Estimated by a model fitted to DFT

At the ML-r2SCAN+rVV10 level, cubic CdSe(110) on cubic C(100) shows an ideal work of separation (W$_{sep}$) of 2 J m⁻².
At the ML-r2SCAN+rVV10 level, Cu(111) on LiTl(111) shows an ideal work of separation (W$_{sep}$) of 1.9 J m⁻².